Estimates only: a machine-learned model predicted what each named method would give, and no value below is a calculation or measurement. Some random noise has been added.

We consider SiGe, ordered as zinc blende (the real alloy is random) containing the Sr_Ge substitutional defect and an interstitial Ru atom as nearest neighbours, for which the ML-HSE06 binding energy (drop in energy from two distant neutral defects to one neutral pair) is 2.88 eV.
At the ML-HSE06 level, the neutral-pair binding energy (positive when the pair is more stable than its separate neutral parts) for a single B interstitial with a single P atom replacing F as its nearest neighbour in fluorite CaF2 is 6.9 eV.
If ML-HSE06 is used for Au at a site normally held by Si paired with vanadium at an interstitial site at nearest-neighbour distance in SiGe (remark: all defects neutral), the resulting defect-pair binding energy is 1.69 eV.
The short answer is that the ML-HSE06 pair stabilization energy (energy saved by combining two neutral defects into a neutral complex) for a single Co interstitial adjacent to the Sr-on-B substitution in cubic BN is about 5.1 eV.
Method: ML-HSE06; property: attachment energy (one extra neutral interstitial joining a neutral cluster, positive if bound); structure: an extra Al atom between lattice sites bound to the dopant-decorated vacancy Ga4V in Si (Fd-3m); value: 2.90 eV.
Next is In(101) on Sr-ended SrVO3(001) (cubic perovskite structure) with C impurities at 4.1e14 cm⁻² where the two meet (remark: not checked against measurements), where ML-r2SCAN puts the interfacial work of separation (both surfaces relaxed, impurity retained by the one that binds it more strongly) at 0.0 J/m².
Here the interfacial segregation energy for the N interstitial at the junction of ScIn3 and Si(001) (remark: an idealized interface) is given by ML-r2SCAN as -3.0 eV.
The value we adopt for the ML-r2SCAN dopant segregation energy (positive if the dopant prefers the semiconductor interior to every interface site) of substitutional Mg at the junction of NiSi2 and Si(110) (remark: an idealized interface) is -3.3 eV.
The ML-HSE06 pair binding energy (energy of the isolated neutral defects minus that of the neutral pair) for the Y-on-Si substitution and Mg on the Ge sublattice side by side in SiGe (F-43m) is 2.2 eV.
The predicted binding energy (drop in energy from two distant neutral defects to one neutral pair) for Na on the La sublattice paired with a single Mn interstitial at nearest-neighbour distance in rhombohedral LaAlO3, using ML-HSE06, is 5.6 eV.
Next is a complex of an interstitial B atom and an interstitial Mn atom at nearest-neighbour separation in polar orthorhombic HfO2, where ML-HSE06 puts the pair stabilization energy (energy saved by combining two neutral defects into a neutral complex) at 0.2 eV.
